Rough figures, taken from calculations and perturbed at random

Calculations on F on O's site next to Hf on Al's site in alpha-Al2O3 [R-3c] with approximate HSE06 yield a charge-state transition level (-1/-2) referenced to the VBM of 7.72 eV.
With approximate r2SCAN, we obtain for interstitial gallium (Ga$_{\mathrm{i}}$) diffusion in rutile SnO$_2$ (3+ charge state) an E$_m$ along [0 0 1] of 0.1 eV.
With approximate HSE06, we obtain for an aluminum dopant on an indium site paired with a magnesium dopant on an indium site in cubic In$_2$O$_3$ a charge-state transition level (0/-1) referenced to the VBM of 0.6 eV.
With approximate HSE06, we obtain for a beryllium dopant on an aluminum site paired with a carbon dopant on a nitrogen site in AlN a binding energy (positive means attraction) for neutral pair from neutral constituents of 1.86 eV.
Calculations on a lithium dopant on a gallium site paired with a nitrogen dopant on an oxygen site in beta-Ga$_2$O$_3$ with approximate HSE06 yield a charge-state transition level (+1/0) referenced to the VBM of 2.73 eV.
Calculations on the lanthanum vacancy paired with a hydrogen interstitial in rhombohedral LaAlO$_3$ [R$\bar{3}$c] with approximate HSE06 (remark: the host may rearrange around v_La–H_i(0)) yield a binding energy (positive means attraction) for (V$_{\mathrm{La}}$–H$_{\mathrm{i}}$)[0] formed from V$_{\mathrm{La}}$[-1] + H$_{\mathrm{i}}$[+1] of 1.46 eV.
Calculations on interstitial sulfur (S$_{\mathrm{i}}$) diffusion in bixbyite Y$_2$O$_3$ (2- charge state) with approximate r2SCAN (remark: In r2SCAN a form with the displaced host atom further from the guest, or the host further rearranged, lies up to 1.1 eV below the lowest compact form) yield a 3D migration barrier of 1.85 eV.
Calculations on a phosphorus dopant on a germanium site paired with an yttrium dopant on a germanium site in quartz-type GeO$_2$ with approximate HSE06 yield a charge-state transition level (+1/0) referenced to the VBM of 0.97 eV.
Calculations on C on As's site next to O on As's site in zinc-blende AlAs [F-43m] with approximate HSE06 yield a charge-state transition level (0/-2) referenced to the VBM of 2.41 eV.
With approximate HSE06, we obtain for an aluminum dopant on a zinc site paired with a sulfur dopant on an oxygen site in ZnO a binding energy (positive means attraction) for neutral pair from neutral constituents of -1.16 eV.
Calculations on a selenium dopant on a phosphorus site paired with a tin dopant on an indium site in InP with approximate HSE06 yield a binding energy (positive means attraction) for (Se$_{\mathrm{P}}$–Sn$_{\mathrm{In}}$)[+2] formed from Se$_{\mathrm{P}}$[+1] + Sn$_{\mathrm{In}}$[+1] of -0.13 eV.
With approximate HSE06, we obtain for a carbon antisite on the silicon site paired with a nitrogen interstitial in 4H-SiC (remark: C_Si–N_i(0) can rearrange into a lower defect; C_Si–N_i can rearrange into a lower defect; N_i can rearrange into a lower defect) a binding energy (positive means attraction) for E$_F$ at midgap of 1.48 eV.
With approximate HSE06, we obtain for a chlorine dopant on a selenium site paired with a hydrogen interstitial in ZnSe a binding energy (positive means attraction) for (Cl$_{\mathrm{Se}}$–H$_{\mathrm{i}}$)[0] formed from Cl$_{\mathrm{Se}}$[+1] + H$_{\mathrm{i}}$[-1] of 1.08 eV.
With approximate r2SCAN, we obtain for migration of the In$_{\mathrm{Mo}}$–V$_{\mathrm{Mo}}$ pair in Mo a 3D migration barrier of 1.5 eV.
With approximate r2SCAN, we obtain for Se migration by the vacancy mechanism in GaP [F-43m] (zinc-blende, on P's site, paired with a vacancy of P, charge -2) a 3D migration barrier of 3.15 eV.
Calculations on nitrogen on a lattice site paired with a carbon interstitial in Si with approximate HSE06 yield a charge-state transition level (0/-1) referenced to the VBM of 0.76 eV.
With approximate HSE06, we obtain for C on Ga's site next to interstitial N in wurtzite GaN [P63mc] a charge-state transition level (+2/+1) under the CBM of 2.54 eV.
With approximate HSE06, we obtain for an aluminum dopant on a silicon site paired with a nitrogen dopant on an oxygen site in ZrSiO$_4$ [I4$_1$/amd] (remark: Al_Si–N_O(+4) has rearranged away from the named sites; N_O(+5) can rearrange into a lower defect; N_O(+5) may not be converged; the host may rearrange around N_O(+5)) a binding energy (positive means attraction) for (Al$_{\mathrm{Si}}$–N$_{\mathrm{O}}$)[+4] formed from Al$_{\mathrm{Si}}$[-1] + N$_{\mathrm{O}}$[+5] of 4.46 eV.
With approximate HSE06, we obtain for an aluminum dopant on a hafnium site paired with a strontium dopant on a hafnium site in HfZrO$_4$ [Pc] (an ordered alloy) (remark: the host may rearrange around Al_Hf–Sr_Hf(-1)) a binding energy (positive means attraction) for (Al$_{\mathrm{Hf}}$–Sr$_{\mathrm{Hf}}$)[-1] formed from Al$_{\mathrm{Hf}}$[-1] + Sr$_{\mathrm{Hf}}$[0] of 1.47 eV.
With approximate HSE06, we obtain for a vacancy of O next to a vacancy of O in MgO [Fm-3m] a binding energy (positive means attraction) for (V$_{\mathrm{O}}$–V$_{\mathrm{O}}$)[+1] formed from V$_{\mathrm{O}}$[0] + V$_{\mathrm{O}}$[+1] of 0.07 eV.
Calculations on a carbon dopant on a sulfur site paired with a phosphorus dopant on a sulfur site in 2H-MoS$_2$ with approximate HSE06 yield a binding energy (positive means attraction) for (C$_{\mathrm{S}}$–P$_{\mathrm{S}}$)[-1] formed from C$_{\mathrm{S}}$[0] + P$_{\mathrm{S}}$[-1] of 0.66 eV.
With approximate HSE06, we obtain for interstitial zinc (Zn$_{\mathrm{i}}$) diffusion in fluorite-type CaF$_2$ (neutral charge state) a 3D migration barrier of 1.16 eV.
Calculations on an oxygen interstitial in beta-Si$_3$N$_4$ with approximate HSE06 (remark: the host may rearrange around O_i(-2)) yield a charge-state transition level (0/-2) referenced to the VBM of 2.76 eV.
With approximate HSE06, we obtain for Ca on Zr's site next to Ga on Zr's site in monoclinic ZrO2 [P21/c] (remark: the host may rearrange around Ca_Zr–Ga_Zr(0); the host may rearrange around Ca_Zr(0)) a binding energy (positive means attraction) for neutral pair from neutral constituents of 1.06 eV.
With approximate HSE06, we obtain for a tungsten dopant on a hafnium site paired with the hafnium vacancy in monoclinic HfO$_2$ [P2$_1$/c] (remark: W_Hf–v_Hf can rearrange into a lower defect; v_Hf(-4) may not be converged) a binding energy (positive means attraction) for E$_F$ at midgap of 2.79 eV.
Calculations on a zirconium dopant on a silicon site paired with the silicon vacancy in alpha-quartz SiO$_2$ [P3$_2$21] with approximate HSE06 (remark: a lower state of Zr_Si–v_Si(+1) may be missing; Zr_Si–v_Si can rearrange into a lower defect) yield a charge-state transition level (+1/0) referenced to the VBM of 0.93 eV.
Calculations on a boron dopant on a silicon site paired with a nitrogen antisite on the oxygen site in sinoite (Si$_2$N$_2$O) with approximate HSE06 yield a binding energy (positive means attraction) for (B$_{\mathrm{Si}}$–N$_{\mathrm{O}}$)[-1] formed from B$_{\mathrm{Si}}$[-1] + N$_{\mathrm{O}}$[0] of -0.15 eV.
With approximate HSE06, we obtain for an aluminum dopant on a scandium site paired with a zirconium dopant on a scandium site in cubic Sc$_2$O$_3$ a charge-state transition level (+1/0) referenced to the VBM of 4.99 eV.
Calculations on interstitial tungsten (W$_{\mathrm{i}}$) diffusion in ordered crystalline InGaZnO$_4$ (6+ charge state) with approximate r2SCAN (remark: In r2SCAN a form with the displaced host atom further from the guest, or the host further rearranged, lies up to 2.0 eV below the lowest compact form) yield an E$_m$ along [0 1 0] of 1.5 eV.
With approximate HSE06, we obtain for an antimony dopant on a silicon site paired with the germanium vacancy in zinc-blende SiGe (an ordered alloy) (remark: Sb_Si–v_Ge(-1) can rearrange into a lower defect; Sb_Si–v_Ge can rearrange into a lower defect; v_Ge(-1) can rearrange into a lower defect) a binding energy (positive means attraction) for E$_F$ at midgap of 1.46 eV.
With approximate HSE06, we obtain for phosphorus on a lattice site paired with phosphorus on a lattice site in Ge a binding energy (positive means attraction) for (P$_{\mathrm{Ge}}$–P$_{\mathrm{Ge}}$)[+2] formed from P$_{\mathrm{Ge}}$[+1] + P$_{\mathrm{Ge}}$[+1] of -0.32 eV.
With approximate r2SCAN, we obtain for migration of the O$_{\mathrm{S}}$–V$_{\mathrm{S}}$ pair in zinc-blende ZnS (neutral charge state) a 3D migration barrier of 2.96 eV.